Approximate values from a learned model for known or invented materials (not simulated directly)

We ran ML-r2SCAN meta-GGA on Mg5IrAu2 [Pbam] and found that its plasma frequency is 4.63 eV.
When TaNb6Ga [Pm-3] is calculated with ML-r2SCAN meta-GGA, the plasma frequency is 3.26 eV.
When Ta7WSi16 [P222] is calculated with ML-r2SCAN meta-GGA, the plasma frequency is 2.78 eV.
When PdY4Se8 [P63/mmc] is calculated with ML-r2SCAN meta-GGA, the plasma frequency is 1.37 eV.
We ran ML-r2SCAN meta-GGA on AgMo [Pmmn] and found that its plasma frequency is 5.31 eV.
When YHfPd6 [P4/mmm] is calculated with ML-r2SCAN meta-GGA, the plasma frequency is 3.98 eV.
We ran ML-r2SCAN meta-GGA on Sr2Ta6SiN5 [R-3m] and found that its plasma frequency is 3.02 eV.
We ran ML-r2SCAN meta-GGA on Ta5CoSi2 [I4/mcm] and found that its plasma frequency is 2.55 eV.
We ran ML-r2SCAN+rVV10 on K3Sc4Te8 [P63/mmc] and found that its plasma frequency is 1.69 eV.
We ran ML-r2SCAN+rVV10 on ordered Ba3.5Sr7.5Zn7Ge8 [R-3m] and found that its plasma frequency is 1.24 eV.
When TiCo6Al5 [Cmmm] is calculated with ML-r2SCAN meta-GGA, the plasma frequency is 3.59 eV.
We ran ML-r2SCAN meta-GGA on Y4AgIn3 [P4/mmm] and found that its plasma frequency is 3.21 eV.
When Ta2VAl [P4/mmm] is calculated with ML-r2SCAN meta-GGA, the plasma frequency is 3.16 eV.
We ran ML-r2SCAN meta-GGA on ZrCoNiGe2 [I-4m2] and found that its plasma frequency is 3.86 eV.
We ran ML-r2SCAN meta-GGA on LaIrSn [P-62m] and found that its plasma frequency is 2.80 eV.
We ran ML-r2SCAN meta-GGA on YRuBe2B2 [Pbam] and found that its plasma frequency is 3.56 eV.